Predictions of a model fitted to DFT for possibly hypothetical materials (not simulated directly)

formula & space group & method & non-SOC r2SCAN band gap [eV] \\
\hline
C$_{18}$H$_{24}$Rb$_2$O$_8$S$_2$ & P$\bar{1}$, triclinic & ML-r2SCAN & 4.34 \\
C$_8$H$_8$Bi$_2$O$_4$ & P$\bar{1}$, triclinic & ML-r2SCAN & 3.22 \\
Cs$_2$KYI$_6$ & P4mm, tetragonal & ML-r2SCAN & 3.66 \\
NaGaTaN3 & P63mc & ML-r2SCAN & 1.84 \\
ZnAlIrO$_4$ & Imma, orthorhombic & ML-r2SCAN & 1.70 \\
Sr$_4$NpSc$_2$Zn$_3$N$_9$ & R$\bar{3}$m, rhombohedral & ML-r2SCAN & 0.58 \\
RbNa8In3P6 & Pnma & ML-r2SCAN & 0.96 \\
AgYV$_4$O$_{12}$ & Amm2, orthorhombic & ML-r2SCAN & 1.91 \\
Na$_2$ZnSiSe$_4$ & Fddd, orthorhombic & ML-r2SCAN & 2.67 \\
ordered Hf$_{0.4}$Zr$_{0.6}$GeO$_3$ & P$\bar{1}$, triclinic & ML-r2SCAN & 2.73 \\
ordered Ge$_{0.5}$Si$_{0.5}$F$_3$ & Fm$\bar{3}$m, cubic & ML-r2SCAN & 5.56 \\
Sr$_2$InSbTe$_5$ & P$\bar{4}$n2, tetragonal & ML-r2SCAN & 0.75 \\
C$_{18}$H$_{22}$I$_4$Hg$_2$S$_2$ & P$\bar{1}$, triclinic & ML-r2SCAN & 2.76 \\
Sr6NiHf(BO3)6 & R-3 & ML-r2SCAN & 3.98 \\
In$_6$MoO$_{12}$ & R$\bar{3}$, rhombohedral & ML-r2SCAN & 2.66 \\
Cd$_3$GeBr$_8$ & Iba2, orthorhombic & ML-r2SCAN & 2.77 \\
Ca2As7I & P213 & ML-r2SCAN & 1.87 \\
CdMn$_6$Cl$_8$ & R$\bar{3}$, rhombohedral & ML-r2SCAN & 2.25 \\
FrKNaH$_3$ & P1, triclinic & ML-r2SCAN & 3.11 \\
C10H9SbO5S & P-1 & ML-r2SCAN & 3.47 \\
pentasodium aluminate & P2/m, monoclinic & ML-r2SCAN & 2.93 \\
CsLi2SbSe4 & I-42m & ML-r2SCAN & 1.79 \\
Cu$_2$Cd$_3$Cl$_8$ & C2/m, monoclinic & ML-r2SCAN & 1.74 \\
Sr$_2$Ca$_2$Sb$_2$Se & I4/mmm, tetragonal & ML-r2SCAN & 1.13 \\
ordered Mg$_{0.4}$Cd$_{0.6}$Ag$_2$GeS$_4$ & I$\bar{4}$2m, tetragonal & ML-r2SCAN & 1.15 \\
KNa$_2$GaSi$_6$O$_{15}$ & Imma, orthorhombic & ML-r2SCAN & 5.42 \\
ordered Sr$_{2.5}$Ca$_{1.5}$Sn$_3$Ge$_2$PbSe$_{10}$ & P2/m, monoclinic & ML-r2SCAN & 0.65 \\
K$_2$PbS$_2$ & Immm, orthorhombic & ML-r2SCAN & 1.85 \\
silver tetrathioarsenate & Pmn2$_1$, orthorhombic & ML-r2SCAN & 0.86 \\
ordered Hf$_{0.5}$Zr$_{0.5}$Th$_2$O$_6$ & Imm2, orthorhombic & ML-r2SCAN & 4.47 \\
Tl$_2$Co$_5$O$_{10}$ & P$\bar{1}$, triclinic & ML-r2SCAN & 0.55 \\
Na2LiRhCl6 & R3 & ML-r2SCAN & 2.22 \\